# Properties predicted by machine learning for real and hypothetical materials (not calculations)

According to ML-r2SCAN+rVV10, TmNa$_3$Br$_6$ in P2$_1$/c has a F$_{vib}$(600 K) of -236 meV/atom.
According to ML-r2SCAN, BaCa5AuP2 in P4/mmm has a smallest principal Drude plasma energy ħω_p of 0.76 eV.
According to ML-r2SCAN, LaPd$_2$ScSr in I$\bar{4}$m2 has a bare conduction-electron plasma energy E$_p$ of 2.81 eV.
According to ML-r2SCAN, YSiCu$_3$ in Cmcm has a CIELAB lightness L* of 79.7.
At the ML-r2SCAN+rVV10 shifted to the HSE06 gap level, Cs$_2$Se$_5$ in Cc shows a coefficient of direct absorption for 589 nm light of 6.5 per μm.
At the ML-r2SCAN level, Ru$_8$Au$_3$Ba$_3$ in Immm shows a bare conduction-electron plasma energy E$_p$ of 3.25 eV.
According to ML-r2SCAN, GdZr3NiGe3B6 in P3m1 has a magnetic moment of 0.122 μ_B/atom.
According to ML-r2SCAN+rVV10 shifted to the HSE06 gap, La$_5$H$_8$C$_4$N$_8$O$_8$ in Cc has a birefringence Δn at long wavelengths of 0.123.